# Properties predicted by machine learning for materials that may not exist (not simulated directly)

We ran ML-r2SCAN+U on Ge2Se3O8 [C2/c] and found that its F_vib(1000 K) is -234 meV atom⁻¹.